* CaCrF5 (No. 15), neutral vacant F site (VF), F-rich regime: ML-r2SCAN+U E_f 5.1 eV
* LiGaSe2 (No. 122): ML-r2SCAN meta-GGA hole mass 0.7 m_0
* In8Si5Pt (No. 82): ML-r2SCAN meta-GGA plasma frequency ωp 2.9 eV
* ScNbO4(010) [P2/c] deposited on Sr2Sn(100) [Pnma]: ML-r2SCAN+rVV10 with HSE06 band edges VBM of the film relative to the substrate -4.6 eV
* Zr5GaSb2 (No. 140), neutral vacant Ga site (VGa), Ga-rich regime: ML-r2SCAN meta-GGA E_f 3.3 eV
* P (No. 64), dilute Ta dopant: ML-r2SCAN+rVV10 heat of solution with respect to the pure elemental solute 0.6 eV
* melt-quenched amorphous SiO$_{2}$–La$_{2}$O$_{3}$ (98 mol% SiO$_{2}$, 2 mol% La$_{2}$O$_{3}$): ML-r2SCAN meta-GGA (remark: a learned potential made the glass) energy of formation (E_form) -3.0 eV per atom
* Ni(100)/MoSe2 monolayer junction: ML-r2SCAN+rVV10 with HSE06 band edges (remark: this method failed a lab check) Schottky barrier to the conduction band 0.8 eV
* amorphous hafnium yttrium lutetium oxide (Y/(Hf+Y+Lu) = 0.25, Lu/(Hf+Y+Lu) = 0.08): ML-r2SCAN+rVV10 (remark: a learned potential made the glass) mass density ρm 8.4 g/cm³
* ZnPtSi (No. 115), neutral vacant Si site (VSi), Si-rich regime: ML-r2SCAN meta-GGA E_f 1.0 eV
* Li2AgVSe4 (No. 223): ML-r2SCAN+rVV10 hole mass 1.1 m_0
* Zn(0001) on LaPO4(001) (monazite structure): ML-r2SCAN+rVV10 (remark: this method failed a lab check) interfacial work of separation 0.5 J/m^2
* amorphous S-Ga-Ge (13 at.% Ga and 6 at.% Ge, balance S): ML-r2SCAN+D3 (remark: a learned potential made the glass) energy of formation (E_form) -0.2 eV per atom
* amorphous Hf60Zr20Al20 oxide: ML-r2SCAN meta-GGA (remark: a learned potential made the glass) dielectric constant κ (static) 18
* Mg4BAsSe4 (11-20) (No. 186): ML-r2SCAN meta-GGA valence band maximum below the vacuum level 5.1 eV
* CuAl(11-2) [C2/m] deposited on Ca4Bi2O(001) [I4/mmm]: ML-r2SCAN+rVV10 with HSE06 band edges (remark: this method failed a lab check) Schottky barrier to the conduction band 0.7 eV
* Ti3AlN(110) [Pm-3m] deposited on CaAgAs(0001) [P-62m]: ML-r2SCAN+rVV10 with HSE06 band edges (remark: this method failed a lab check) Schottky barrier to the conduction band 0.1 eV
* SrBi2O4 (No. 15): ML-r2SCAN+U+rVV10 and HSE06 electronic part of the relative permittivity (εel) 4.1
* Dy2O3 (P-3m1), Fe on Dy's site: ML-HSE06 hybrid DFT (remark: further charges may be stable; 4f levels left out) (+/0) CTL above the VBM 0.4 eV
* Sr3Pt2Ir (Pnma): ML-r2SCAN meta-GGA elastic shear modulus 24 GPa
* Sc6Ru5Ir (Immm), (110) surface: ML-r2SCAN meta-GGA E_vac − EF 3.9 eV
* Hg11H13N5O4 (I41/a): ML-r2SCAN+rVV10 electron effective mass 0.5 m_0
* amorphous SiO2/HfO2 with an oxide layer of 75% Rb and 25% Ta: ML-r2SCAN meta-GGA (remark: a learned potential made the glass; this method failed a lab check; the HfO2 is largely crystalline) shift in threshold voltage -1.59 V
* Ba2Ti2TcRu2O16 (No. 148): ML-r2SCAN meta-GGA electron effective mass 5 m_0